Sr6SiO8 [Fm-3m, no. 225] by ML-DFT (r2SCAN) => longitudinal wave velocity 6.14 km/s
V2Sr4O [Cmce, no. 64] by ML-r²SCAN+rVV10 => longitudinal wave velocity 3.72 km/s
Sn2Ta2Ba3 [Immm, no. 71] by ML-DFT (r2SCAN) => longitudinal wave velocity 2.88 km/s
CoFeZnLi6BS8 [C2, no. 5] by ML-r²SCAN+rVV10 => longitudinal wave velocity 5.52 km/s
Y12Ta2PSe6 [P4/mmm] by ML-r²SCAN+rVV10 => longitudinal wave velocity 4.63 km/s
Au4SrAs6 [C2/c, no. 15] by ML-DFT (r2SCAN) => longitudinal wave velocity 3.20 km/s
Zn15Th2Li2 [R-3m, no. 166] by ML-DFT (r2SCAN) => longitudinal wave velocity 4.44 km/s
Rb2CeCl5 [Pnma] by ML-r²SCAN+rVV10 => longitudinal wave velocity 3.28 km/s
AlRu3Hf4 [R-3m, no. 166] by ML-DFT (r2SCAN) => longitudinal wave velocity 4.80 km/s
HfTa3Ba4O12 [Im-3m, no. 229] by ML-r²SCAN+U => longitudinal wave velocity 6.05 km/s
TmRbS2 [I4mm, no. 107] by ML-r²SCAN+rVV10 => longitudinal wave velocity 4.21 km/s
Sn6Ga7AcBa2O15 [Imm2, no. 44] by ML-DFT (r2SCAN) => longitudinal wave velocity 4.36 km/s
Bi2Pd5Y [I4/mmm, no. 139] by ML-DFT (r2SCAN) => longitudinal wave velocity 3.21 km/s
ZrSc2 [Immm] by ML-DFT (r2SCAN) => longitudinal wave velocity 5.38 km/s
ZrY3O6 [R-3, no. 148] by ML-DFT (r2SCAN) => longitudinal wave velocity 6.69 km/s
Ba2V2NiO8 [R3m] by ML-DFT (r2SCAN) => longitudinal wave velocity 5.15 km/s
TaPt3V12 [P4/n, no. 85] by ML-DFT (r2SCAN) => longitudinal wave velocity 5.80 km/s
CuIn2ZnY4 [P4mm, no. 99] by ML-DFT (r2SCAN) => longitudinal wave velocity 4.26 km/s
Li16Fe8CrB7O32 [P1] by ML-r²SCAN+U => longitudinal wave velocity 7.12 km/s
RhSmCa2 [P-1, no. 2] by ML-DFT (r2SCAN) => longitudinal wave velocity 3.31 km/s
C7H4AgNO2Se2 [P2_1/c, no. 14] by ML-r²SCAN+rVV10 => longitudinal wave velocity 2.86 km/s
CoGa3Mn9Hf [P4/mmm, no. 123] by ML-DFT (r2SCAN) => longitudinal wave velocity 4.74 km/s
CuCr3N6O24 [R3, no. 146] by ML-DFT (r2SCAN) => longitudinal wave velocity 3.90 km/s
IrNd2KO6 [P2_1/c, no. 14] by ML-DFT (r2SCAN) => longitudinal wave velocity 4.68 km/s
In2Sr3As4 [C2/c, no. 15] by ML-r²SCAN+rVV10 => longitudinal wave velocity 3.92 km/s
Ti7Nb7Ge2 [Fm-3m] by ML-DFT (r2SCAN) => longitudinal wave velocity 5.28 km/s
Zn5Cu2Sr [Immm, no. 71] by ML-DFT (r2SCAN) => longitudinal wave velocity 3.91 km/s
Pt2Ti6Nb [C2/m, no. 12] by ML-DFT (r2SCAN) => longitudinal wave velocity 5.34 km/s
InFe4Zr5 [P4/mmm, no. 123] by ML-DFT (r2SCAN) => longitudinal wave velocity 4.64 km/s
Ba2In2O5 [P4/mmm] by ML-DFT (r2SCAN) => longitudinal wave velocity 4.96 km/s
C8H20I2VO6 [I4/mmm, no. 139] by ML-r²SCAN+rVV10 => longitudinal wave velocity 3.42 km/s
Pt5AgNiZnTi2 [C2/m, no. 12] by ML-DFT (r2SCAN) => longitudinal wave velocity 4.62 km/s